Estimated by a model fitted to DFT

* tetragonal BaTiO3 (100) covered by Mo2B (001): surrogate r2SCAN+rVV10 (remark: this method failed a lab check: work of separation) work per unit area to separate the interface into two free surfaces 3.46 J m⁻²
* Cmcm LaRh(111) on Im-3m V(110): surrogate r2SCAN+rVV10 work per unit area to separate the interface into two free surfaces 3.25 J m⁻²
* MgTe2 (100) covered by LaBi (100): surrogate r2SCAN+rVV10 (remark: this method failed a lab check: work of separation) work per unit area to separate the interface into two free surfaces 0.62 J m⁻²
* AlSb (100) covered by LaMg (100): surrogate r2SCAN+rVV10 (remark: this method failed a lab check: work of separation) work per unit area to separate the interface into two free surfaces 2.26 J m⁻²
* WN (10-10) covered by Au (100): surrogate r2SCAN+rVV10 work per unit area to separate the interface into two free surfaces 1.3 J m⁻²
* TiNiSn (110) covered by NdMg2 (100): surrogate r2SCAN+rVV10 (remark: this method failed a lab check: work of separation) work per unit area to separate the interface into two free surfaces 2.62 J m⁻²
* Ti (0001) covered by TiSe2 (0001): surrogate r2SCAN+rVV10 work per unit area to separate the interface into two free surfaces 2.67 J m⁻²
* I4/mmm Mn2Au(001) on I4/mmm Rb2CaH4(001): surrogate r2SCAN+rVV10 (remark: this method failed a lab check: work of separation) work per unit area to separate the interface into two free surfaces 0.57 J m⁻²
* Ni3Si (110) covered by Au (110): surrogate r2SCAN+rVV10 work per unit area to separate the interface into two free surfaces 3.52 J m⁻²
* P4/mmm MnIr(110) on I4/mmm Li2CN2(101): surrogate r2SCAN+rVV10 (remark: this method failed a lab check: work of separation) work per unit area to separate the interface into two free surfaces 0.82 J m⁻²
* Fm-3m KCl(100) on P63mc MgTe(10-10): surrogate r2SCAN+rVV10 work per unit area to separate the interface into two free surfaces 0.35 J m⁻²
* V3B2 (100) covered by PmPo (100): surrogate r2SCAN+rVV10 work per unit area to separate the interface into two free surfaces 2.38 J m⁻²